At the ML-r2SCAN level, Au7MgBa2P3 (P-62m) shows an ε2^inter(0.75 eV) of 17.0. At the ML-r2SCAN level, BaMgCu (P-62m) shows an ε2^inter(0.75 eV) of 47.6. According to ML-r2SCAN, LaPdGa4 (Cmcm) has an ε2^inter(0.75 eV) of 63. According to ML-r2SCAN, CdY3 (Immm) has an ε2^inter(0.75 eV) of 35.0. According to ML-r2SCAN, Fe3MnAu2 (R-3m) has an ε2^inter(0.75 eV) of 39.4. At the ML-r2SCAN level, Mg24Pu5 (I-43m) shows an ε2^inter(0.75 eV) of 75. At the ML-r2SCAN level, RhZrPt (P4mm) shows an ε2^inter(0.75 eV) of 30.0. According to ML-r2SCAN, InMn6Fe (P4/mmm) has an ε2^inter(0.75 eV) of 37.4. At the ML-r2SCAN level, TiNiCuSn (F-43m) shows an ε2^inter(0.75 eV) of 14.3. At the ML-r2SCAN level, NiYbH3 (Pm-3m) shows an ε2^inter(0.75 eV) of 21.1. According to ML-r2SCAN, Pr2Pt2Al (P4/mbm) has an ε2^inter(0.75 eV) of 52. According to ML-r2SCAN, InPd6Sc5 (Immm) has an ε2^inter(0.75 eV) of 46.5. At the ML-r2SCAN level, Ga4BeCo3Mg2 (P-4m2) shows an ε2^inter(0.75 eV) of 53. At the ML-r2SCAN level, Ti5In4 (P63/mcm) shows an ε2^inter(0.75 eV) of 41.7. According to ML-r2SCAN, Ti9TaScN11 (C2/m) has an ε2^inter(0.75 eV) of 21.1. At the ML-r2SCAN level, Ca15Al (P-6m2) shows an ε2^inter(0.75 eV) of 45.9.